InGaSb (In fraction 0.125)/GaSb interface on a (001) InP substrate / ML-HSE06 + SOC (remark: this method failed a lab check) / hole barrier from In0.125Ga0.875Sb into GaSb: 0.06 eV
In0.1875Al0.1875Ga0.625Sb/In0.0625Al0.9375As0.0625Sb0.9375 interface on a (001) InP substrate / ML-HSE06 + SOC (remark: this method failed a lab check) / hole barrier from In0.1875Al0.1875Ga0.625Sb into In0.0625Al0.9375As0.0625Sb0.9375: 0.44 eV
In0.5625Al0.4375As0.4375P0.5625/In0.125Al0.4375Ga0.4375As interface on a (001) GaAs substrate / ML-HSE06 + SOC (remark: this method failed a lab check) / hole barrier from In0.5625Al0.4375As0.4375P0.5625 into In0.125Al0.4375Ga0.4375As: -0.20 eV
CdSSe (Se fraction 0.4375)/AlSb interface on a (001) In0.5625Al0.4375As substrate / ML-HSE06 + SOC (remark: this method failed a lab check) / hole barrier from CdS0.5625Se0.4375 into AlSb: -1.60 eV